Rough figures, taken from calculations and perturbed at random

## zinc-blende ZnTe, interstitially diffusing In with charge +1
approximate r2SCAN results
remark: The lowest form's or the saddle's largest moves, in the smaller cell and then in HSE06, add up to over 0.8 Å, so HSE06's value is less sure
rate-limiting migration barrier (in all three dimensions): 1.28 eV

## ZnO, Cu on Zn moving with a neighbouring V_Zn carrying total charge -2, wurtzite, unpaired electrons: 1
approximate r2SCAN results
hopping barrier for long-range diffusion (within the (0 0 1) plane): 0.74 eV

## TiO2 [I41/amd], +6 state of the interstitial Mo atom, anatase
approximate r2SCAN results
kinetic barrier to long-range diffusion (in all three dimensions): 2.38 eV

## BAs, Mg substituting B and migrating via a B vacancy carrying total charge -4, zinc-blende
approximate HSE06 results
remark: The guest and the vacancy have formal charges of one sign, so they may repel, and be kept together only by the definition; The r2SCAN search in 216 sites also met a path whose top is at only about 3.3 eV; The program warned of excitonic_instability at the lowest form or on the highest hop, so an electronic state may not be the lowest; At the highest saddle the closed shell isn't the lowest electronic state; In r2SCAN a state with 2 unpaired electrons is lower at the lowest form or the saddle, and no path was calculated in it
migration enthalpy (in all three dimensions): 3.82 eV

## In2O3, Hf substituting In and migrating via a In vacancy with charge -2, bixbyite
approximate HSE06 results
diffusion barrier (in all three dimensions): 2.96 eV

## GaN [P63mc], Ca migration by the vacancy mechanism, wurtzite, on Ga's site, paired with a vacancy of Ga, charge -4
approximate r2SCAN results
remark: The guest and the vacancy have formal charges of one sign, so they may repel, and be kept together only by the definition
migration enthalpy (within the (0 0 1) plane): 2.5 eV

## MoS2 [P63/mmc], Br migration by the interstitial mechanism, bulk 2H, charge +1
approximate r2SCAN results
remark: The test that the top is a first-order saddle didn't settle
energy barrier for diffusion (excluding formation) (within the (0 0 1) plane): 0.45 eV

## HfO2 [Pca21], Ni atom at an interstitial site in the +2 charge state, polar orthorhombic, unpaired electrons: 2
approximate HSE06 results
activation energy for migration (along [0 0 1]): 2.09 eV

## YOF [R-3m], migration of interstitial zinc, rhombohedral, charge 0
approximate r2SCAN results
rate-limiting migration barrier (within the (0 0 1) plane): 0.32 eV

## Au [Fm-3m], W_Au with a neighbouring V_Au, fcc
approximate r2SCAN results
activation energy for migration (in all three dimensions): 1.68 eV

## AlAs [F-43m], -4 state of Zn substituting Al and migrating via a Al vacancy, zinc-blende
approximate r2SCAN results
remark: The guest and the vacancy have formal charges of one sign, so they may repel, and be kept together only by the definition
migration enthalpy (in all three dimensions): 1.5 eV

## orthorhombic Si2N2O, P interstitial with charge -1
approximate r2SCAN results
migration barrier (along [0 0 1]): 1.51 eV

## Al2O3, +1 state of mobile interstitial Cu, θ-phase
approximate r2SCAN results
migration enthalpy (along [0 1 0]): 0.32 eV

## Ti [P63/mmc], Al substituting Ti and migrating via a Ti vacancy, hcp
approximate r2SCAN results
rate-limiting migration barrier (within the (0 0 1) plane): 1.25 eV

## Hf0.5Zr0.5O2 in hafnia's polar orthorhombic form, with Hf and Zr in alternate (001) planes, F in interstitial configuration [-1]
approximate r2SCAN results
diffusion barrier (along [0 0 1]): 1.2 eV

## litharge-type SnO, Ar interstitial in the 0 charge state
approximate r2SCAN results
remark: The lowest form's or the saddle's largest moves, in the smaller cell and then in HSE06, add up to over 0.8 Å, so HSE06's value is less sure
long-range migration barrier (within the (0 0 1) plane): 0.14 eV

## SiO2, interstitial Na with charge +1, α-quartz
approximate r2SCAN results
migration enthalpy (along [0 0 1]): 0.3 eV

## rock-salt MgO, Zn_Mg + V_Mg complex in charge state -2
approximate HSE06 results
remark: 1 of the search's elastic bands or relaxations gave no result, which could hide a lower path
migration barrier (in all three dimensions): 2.27 eV

## crystalline InGaZnO4, with Ga and Zn ordered in rows, Fe_i, q = +2, unpaired electrons: 4
approximate r2SCAN results
long-range migration barrier (along [0 1 0]): 0.22 eV

## Rh, vacancy-mediated Ge_Rh (V_Rh partner), fcc
approximate r2SCAN results
energy barrier for diffusion (excluding formation) (in all three dimensions): 1.52 eV

## ZrO2 [P21/c], Cl_O–V_O pair [+3], monoclinic
approximate r2SCAN results
kinetic barrier to long-range diffusion (within the (1 0 0) plane): 2.12 eV

## 4H-SiC, Sn_Si-V_Si pair in the 0 charge state, unpaired electrons: 2
approximate r2SCAN results
migration energy (within the (0 0 1) plane): 5.33 eV

## ZrSiO4 [I41/amd], S migration by the interstitial mechanism, zircon-type, charge -2
approximate r2SCAN results
remark: In r2SCAN a form with the displaced host atom further from the guest, or the host further rearranged, lies up to 0.7 eV below the lowest compact form
activation energy for migration (along [0 0 1]): 0.01 eV

## Ni, Ni-site Zr with an adjacent Ni vacancy, fcc
approximate r2SCAN results
long-range migration barrier (in all three dimensions): 1.45 eV